Estimates, from a fitted model

For each compound: ML-estimated high-frequency dielectric constant; ML-estimated enthalpy of formation [eV per atom]
Mn3Ca4S10 6.3, -1.5
iodine trifluoride (P21/c) 2.92, -1.3
Bi0.37Y0.63VO4 4.67, -2.7
FeMnAsI 8.7, -0.32
Cr2Fe0.7Cu0.3S4 12.0, -0.79
Al0.12Ga0.38In0.5P0.25As0.75 10.2, -0.39
Mg2Ba4Ge3 17.4, -0.57
Ta2Bi5K3H2O15 4.73, -1.9
scandium iodide 4.79, -1.4
Co2Fe12Ba2O22 5.2, -1.9
Al2Sr3Sb4 9.8, -0.8
Rb0.97Cs0.03Cl 2.19, -2.2
Zn0.9Ba0.1F2 2.23, -2.8
FeTiWO6 5.7, -2.4
strontium samarium oxide 4.05, -3.6
ZrPCl 7.2, -1.7